Output of a DFT surrogate for possibly hypothetical materials (not first-principles results)

Task: estimate the ML-r2SCAN+rVV10 result for rhombohedral Al<sub>2</sub>O<sub>3</sub>(0001)/orthorhombic Sb<sub>2</sub>Se<sub>3</sub>(100), lattice match 2 (remark: this method failed a lab check).
Answer: work of separation 0.42 J/m²

Task: estimate the ML-r2SCAN+rVV10 result for P42/mnm TaO2(100) on P63/mmc Pt2B(0001) (remark: this method failed a lab check).
Answer: work of separation 1.74 J/m²

Q: What does ML-r2SCAN+rVV10 give for monoclinic C<sub>10</sub>H<sub>20</sub>O<sub>6</sub> [P2<sub>1</sub>, no. 4]?
A: The hole mass is 8.0 m_e.

Q: What does ML-r²SCAN give for orthorhombic Tc<sub>4</sub>TaZr<sub>3</sub>C<sub>4</sub> [Pma2, no. 28]?
A: The bulk modulus is 259 GPa.

Task: estimate the ML-r²SCAN result for tetragonal MoZn<sub>2</sub>ScN<sub>4</sub> [I4/mmm, no. 139].
Answer: estimated band gap 0.00 eV

Q: What does ML-r²SCAN give for trigonal PdAg<sub>2</sub>Fr<sub>3</sub>F<sub>9</sub> [P-3m1, no. 164]?
A: The estimated band gap is 0.00 eV.

Task: estimate the ML-r2SCAN+U result for monoclinic IrNi<sub>6</sub>V<sub>2</sub>AlO<sub>14</sub> [P2<sub>1</sub>/c, no. 14].
Answer: shear modulus 85 GPa

Q: What does ML-r²SCAN give for Cd solute in Cu at 500 K?
A: The free energy of segregation to grain boundaries is -0.51 eV.